Output of a DFT surrogate for real and hypothetical materials.

| formula | symmetry | method | phonon-limited resistivity at 300 K [μΩ cm] |
|---|---|---|---|
| AgFe | P4/mmm | ML-DFT-r2SCAN | 5.2 |
| Cu9SnAs3Pd3 | I4 | ML-DFT-r2SCAN | 24.1 |
| In₂RbSbAs | Pmmn | ML-DFT-PBEsol | 42.1 |
| Al₄PtYGe₂ | R3̄m | ML-DFT-r2SCAN | 15.9 |
| Co₁₄Zn₂Sc₂Hf₃La₃ | Pmm2 | ML-DFT-r2SCAN | 89 |
| TmCu2In | Fm-3m | ML-DFT-r2SCAN | 13.7 |
| RhUGe₂ | Immm | ML-DFT-r2SCAN | 107 |
| TiB₂ | P6₃/mmc | ML-PBEsol+SOC | 8.7 |
| IrCaMg | P4₃22 | ML-DFT-r2SCAN | 28.7 |
| Cd₅Au₂Ba | Immm | ML-DFT-PBEsol | 19.1 |
| TaNb₅C₅ | C2/m | ML-DFT-r2SCAN | 37.5 |
| Ni₂LaNaH₆ | Fm3̄m | ML-DFT-PBEsol | 5.9 |
| Sc₂SiN₂ | Immm | ML-DFT-PBEsol | 19.7 |
| type-VII clathrate SrB₃C₃ | - | ML-DFT-r2SCAN | 22.8 |
| Rh₄Cu₃ | R3̄m | ML-DFT-r2SCAN | 10.6 |
| Si₃Ni₄Pd₈ | Cc | ML-DFT-r2SCAN | 31.4 |